# Values estimated by a neural network (not simulated directly)

Crystal & Symmetry & System & Method & Result \\
\hline
Ti4SbAlC2 & P-6m2 & - & ML-r2SCAN & (ρλ)_max (worst transport axis) 47.6 ×10⁻¹⁶ Ω m² \\
tetragonal ordered Ca0.75Sr0.25TiO3 & No. 107 & neutral Ca vacancy, Ca-rich & ML-r2SCAN & variation of the total magnetic moment -0.01 μB \\
Ge12H18N2Zn & P-1 & - & ML-r²SCAN+SOC & valence-band spin-splitting energy 0.00 meV \\
HfPtPdAu & Pmmm & - & ML-r2SCAN & best-axis ρλ 12.1 ×10⁻¹⁶ Ω m² \\